ML estimates for known or invented materials

According to ML-r2SCAN+rVV10, the Ru(0001)–Co-terminated FeSi-type CoSi(111) interface (remark: this method failed a lab check) has a work of separation of 4.3 J/m².

According to ML-r2SCAN, Zr8ON10 in No. 166 (remark: without LO-TO splitting) has a highest zone-center phonon of 726 cm⁻¹.

According to ML-r2SCAN+rVV10 with HSE06 band edges, Cu(001) on TiO2(001) (brookite structure) has an electron barrier of 0.5 eV.

At the ML-r2SCAN+rVV10 level, C4H12O10Sr in No. 2 shows a hole mass of 11 m_e.

At the ML-r2SCAN level, Ca3Zn21Ge20 in No. 42 shows a shear modulus of 37 GPa.

According to ML-r2SCAN+rVV10, amorphous Hf0.79Ti0.21O0.819N0.787 (remark: a learned potential made the glass) has a density of 9.0 g/cm³.

According to ML-r2SCAN, the (110) surface of KGaTiO4 in I-4 has an ionization energy of 6.5 eV.

At the ML-r2SCAN with HSE06 band edges level, the LaSn3/BAs(001) interface (remark: this method failed a lab check) shows an electron barrier of 1.2 eV.

At the ML-r2SCAN level, BaIn2Se2 in No. 166 shows a static dielectric constant of 21.

At the ML-r2SCAN with HSE06's shift level, amorphous 19.7Ta2O5–38.2ZrO2–34.4TiO2–7.6Y2O3 (mol%) (remark: a learned potential made the glass; this method failed a lab check) shows an estimated Tauc gap of 4.4 eV.

According to ML-r2SCAN and r2SCAN+rVV10, Ra2GeTe2S2 in No. 11 has a static dielectric constant of 11.

At the ML-r2SCAN level, NbFeCoS4 in Fm-3m shows a bulk modulus of 91 GPa.

According to ML-r2SCAN, the (100) surface plane of YGaO3 in No. 12 has an ionization energy of 6.5 eV.

According to ML-r2SCAN+U, Y2TiO5 in No. 62 has an estimated band gap of 4.0 eV.

At the ML-r2SCAN level, RbLa9Pd4IO24 in No. 5 shows a formation energy of -2.5 eV per atom.

At the ML-r2SCAN level, NdIrAs in Pnma shows a phonon-limited resistivity at 300 K of 110 μΩ cm.